Estimated by a model fitted to DFT

formula  symmetry  system  functional  E_bind (energy cost of separating the pair) for neutral defects [eV]
diamond cubic Si  Fd-3m  Cd on Si's site next to interstitial Cl  estimated HSE06  1.75
monoclinic gallium oxide  -  Be atom occupying a Ga lattice site next to the Co interstitial (Be_Ga–Coᵢ)  ML-estimated HSE06  4.03